Surrogate-model predictions for possibly hypothetical materials (not calculations).

Q: What does ML-r²SCAN give for monoclinic BeBiLi [C2/m, monoclinic] (temperature: 300)?
A: The lattice contribution to the thermal conductivity at 300 K (directional average, single isotope per element, r2SCAN + BTE) is 3.9 W m-1 K-1.

Task: estimate the ML-r²SCAN result for Y3Nb9Al12Si8Ni4 [Cm].
Answer: bulk modulus K 148 GPa

Task: estimate the ML-HSE result for the Al self-interstitial (Al_i) in rhombohedral Al4C3 [R-3m, rhombohedral] (remark: further charges may be stable).
Answer: (+1/0) donor level above the valence band 2.19 eV

Q: What does ML-r²SCAN give for non-crystalline Ge0.58Y0.42O1.439N0.234 (remark: a learned potential made the glass)?
A: The estimated bandgap energy with band tails included is 3.31 eV.